At the ML-r2SCAN meta-GGA level, YbCuPb (P63/mmc) shows a bulk modulus K of 58 GPa.
According to ML-r2SCAN+rVV10, the (0001) face of Ir₂Si₃Se₃ (R3̄, no. 148) has a valence band maximum below the vacuum level of 5.5 eV.
At the ML-r2SCAN meta-GGA level, TiGe₈Ir₇O₁₂ (P1̄, no. 2) shows a bulk modulus K of 112 GPa.
At the ML-r2SCAN meta-GGA level, the rubidium calcium copper hydride RbCaCuH₄ (P2₁/m, no. 11) shows a formation energy of -0.4 eV/atom.